Output of a DFT surrogate for materials that may not exist

AlO₅ScSi (Pmma)
functional: ML-r2SCAN meta-GGA
mean linear thermal expansion at 300 K: 4.3 ppm/K

Li3La3W2O12 (Ia-3d)
functional: ML-r2SCAN, quasi-harmonic to first order
mean linear thermal expansion at 300 K by r2SCAN: 10.1 10⁻⁶/K

Ba₂Mg₃Mn₃S₈ (Pm)
functional: ML-r2SCAN, quasi-harmonic to first order
mean linear thermal expansion at 300 K by r2SCAN: 11.5 10⁻⁶/K

Ag₂BaLa₂ (I4/mmm)
functional: ML-r2SCAN meta-GGA
mean linear thermal expansion at 300 K: 14.7 ppm/K

Co2SiSn2O8 (C2/m)
functional: ML-r2SCAN, quasi-harmonic to first order
mean linear thermal expansion at 300 K by r2SCAN: 6.3 10⁻⁶/K

V3Co3C (Fd-3m)
functional: ML-r2SCAN meta-GGA
mean linear thermal expansion at 300 K: 8.1 ppm/K

Nd₃Tl (Pm3̄m)
functional: ML-r2SCAN, quasi-harmonic to first order
mean linear thermal expansion at 300 K by r2SCAN: 13.6 10⁻⁶/K

CN₃ (P6₃/mcm)
functional: ML-r2SCAN meta-GGA
mean linear thermal expansion at 300 K: 29.3 ppm/K